Estimates from a network trained on simulations for real and hypothetical materials (not first-principles results)

Compound, Symmetry, Case, Method, Median phonon lifetime (heat-carrying modes) [ps]
Y3SiO6, #36, temp. 300 K, ML-r²SCAN+U, 8.3
CaMgAl2Te2S3, #156, temp. 300 K, ML-r²SCAN+rVV10, 12.5
Mg2Si5As8, #9, temp. 300 K, ML-r2SCAN meta-GGA, 50
BaTiGeO5, #14, temp. 300 K, ML-r2SCAN meta-GGA, 7.6
C13H16N2S, #2, temp. 300 K, ML-r2SCAN meta-GGA, 4.6
Ba3Cd3(TeO6)(PO4)2, P321, at 300 K, ML-r²SCAN+U, 7.0
Ba2FeAlO5, #46, temp. 300 K, ML-r²SCAN+U, 6.2
Li3GaB2Se4O2, #2, temp. 300 K, ML-r2SCAN meta-GGA, 14.8
NiMnIn(RhO4)2F2, P-1, at 300 K, ML-r²SCAN+U, 14.8
BeAlSbO, #160, temp. 300 K, ML-r²SCAN+rVV10, 13.3
Ca8O7, #8, temp. 300 K, ML-r2SCAN meta-GGA, 8.8
AgZn2F5, Cmcm, at 300 K, ML-r2SCAN meta-GGA, 2.81
SrPtF6, #148, temp. 300 K, ML-r2SCAN meta-GGA, 2.56
monoclinic sodium cobalt orthosilicate, -, temp. 300 K, ML-r²SCAN+U, 13.3
Li2PbTeO6, #34, temp. 300 K, ML-r2SCAN meta-GGA, 7.3
BaTi4(AsO4)6, R-3, at 300 K, ML-r2SCAN meta-GGA, 1.71